Calculated results with some random noise added

ZrSiO4 [I41/amd], P on Si's site next to a vacancy of Zr by approximate HSE06 (remark: the host may rearrange around P_Si–v_Zr(+1); P_Si–v_Zr can rearrange into a lower defect; the host may rearrange around v_Zr(0)) => binding energy Eb (> 0 is attractive) for P_Si[+] + V_Zr[0] → (P_Si–V_Zr)[+] 1.02 eV
GaAs, indium-sulfur pair (In_Ga–S_As) by approximate HSE06 => binding energy Eb (> 0 is attractive) for Fermi level at the valence band maximum 0.12 eV
α-Al₂O₃ [R3̄c, no. 167], gallium-nitrogen pair (Ga_Al–N_O) by approximate HSE06 => binding energy Eb (> 0 is attractive) for Ga_Al[0] + N_O[0] → (Ga_Al–N_O)[0] 0.23 eV
4H-SiC, boron-carbon pair (B_C–Cᵢ) by approximate HSE06 (remark: B_C–C_i(+1) has rearranged away from the named sites) => binding energy Eb (> 0 is attractive) for B_C[−] + Cᵢ[2+] → (B_C–Cᵢ)[+] 3.52 eV
tetragonal TiSrO₃, scandium-vacancy pair (Sc_Ti–V_Sr) by approximate HSE06 (remark: sensitive to the host's soft mode; the perfect host can distort, which the reference lacks; the host may rearrange around Sc_Ti–v_Sr(0); the host may rearrange around v_Sr(0)) => binding energy Eb (> 0 is attractive) for Fermi level at the host's own trapped hole's level 0.83 eV
monoclinic ZrO₂, chlorine-strontium pair (Cl_O–Sr_Zr) by approximate HSE06 (remark: the host may rearrange around Sr_Zr(0)) => binding energy Eb (> 0 is attractive) for neutral pair from neutral constituents 4.12 eV
ZrHfO₄ [Pc, no. 7], silicon-vacancy pair (Si_Hf–V_Zr), an ordered alloy by approximate HSE06 (remark: the host may rearrange around Si_Hf–v_Zr(-1); Si_Hf–v_Zr can rearrange into a lower defect; the host may rearrange around v_Zr(-1); v_Zr can rearrange into a lower defect) => binding energy Eb (> 0 is attractive) for Si_Hf[0] + V_Zr[−] → (Si_Hf–V_Zr)[−] 0.93 eV
α-quartz SiO₂ [P3₂21, no. 154], oxygen-oxygen pair (Oᵢ–Oᵢ) by approximate HSE06 (remark: O_i–O_i(-3) is lower with its parts further apart; O_i–O_i(-3) may not be converged) => binding energy Eb (> 0 is attractive) for Oᵢ[2−] + Oᵢ[−] → (Oᵢ–Oᵢ)[3−] -1.78 eV